| compound | symmetry | system | theory | remark | result |
|---|---|---|---|---|---|
| Cu6Ga | R-3 | - | ML-r2SCAN | - | E-modulus 128 GPa |
| triclinic Ce6Cl4CuH16N2 | P-1 | - | ML-r2SCAN+rVV10 | - | E-modulus 66 GPa |
| orthorhombic Al2In3Y3 | Cmcm | - | ML-r2SCAN | - | daylight transmittance of a 10 nm film 25 % |
| Ti3TaPd2 | P4/mmm | - | ML-r2SCAN | - | localised surface plasmon Q factor (−ε_1/ε_2) for 633 nm light 0.4 |
| monoclinic Mn3PmSi | Pm | - | ML-r2SCAN | 4f moments left out | max. atomic moment 3.8 μB |
| hexagonal In2Pt3Sn | P6/mmm | - | ML-r2SCAN | - | ρλ along the most favorable axis 8 ×10⁻¹⁶ Ω m² |
| trigonal Ni2RhTe6(0001) surface | P-31m | - | ML-r2SCAN+rVV10 | - | azimuthally averaged tensile surface stress 0.6 N/m |
| GeTa4O12 | I-4 | - | ML-r2SCAN | - | elastic stiffness constant C66 77 GPa |
| orthorhombic KSeTl | Pnma | - | ML-r2SCAN+rVV10 | - | E_CB2 − E_CB1 0.1 eV |
| monoclinic Cr2Na2Se6Si | C2/m | Na-site vacancy, under the most favorable growth conditions for the defect | ML-r2SCAN+rVV10 with HSE06 band edges | further charges may be stable | ΔE_f(q = +2) with the Fermi energy at the VBM 1.0 eV |
| tetragonal As4CdGeIn2 | I-42m | - | ML-r2SCAN+rVV10 | - | electron mass m* in the basal (ab) plane 0.04 m_0 |
| Na7LiSc8S16 | P61 | - | ML-r2SCAN | - | average sound velocity 4.0 km s⁻¹ |